formula	space group	system	theory	remark	result
W67Nb23Zr10 amorphous alloy	-	-	ML-DFT (r2SCAN)	a learned potential made the glass	density (d) 14.68 g cm⁻³
orthorhombic Zr-Ag-Al compound ZrAg2Al5(103) surface	Immm	-	ML-DFT (r2SCAN)	-	r²SCAN adsorption energy of NH3 -0.96 eV
orthorhombic silver zirconium titanium sulfide (AgZrTiS4)	Imm2	(123) facet	ML-BEEF-vdW, on RPBE's structures	-	CO adsorption energy (BEEF-vdW) -0.57 eV
orthorhombic ScCr2GaNi3O9	Pca21	-	ML-r²SCAN+U and HSE06	-	total (electronic + ionic) dielectric constant 12.0
amorphous 30Al2O3-57.1ZnO-12.9In2O3 (mol%)	-	-	ML-r²SCAN+rVV10	a learned potential made the glass	formation energy per atom -2.34 eV per atom
amorphous 57.4Y2O3-16.5Al2O3-26.1ZrO2 (mol%)	-	-	ML-DFT (r2SCAN)	a learned potential made the glass	static dielectric constant 17.7
Ti3Sn on amorphous ZrO2 with 7 O/nm² between them	-	-	ML-DFT (r2SCAN)	a learned potential made the glass; this method failed a lab check	metal gate effective work function 3.72 eV
trigonal BSiO3	P-31m	-	ML-DFT (r2SCAN)	-	conduction-band effective mass 1.27 mₑ